Machine-learning estimates, not calculations

Within estimated r2SCAN+rVV10, a Cu2GeS3(010)/CaI2(0001) junction is found to have a work of separation of 0.23 J/m².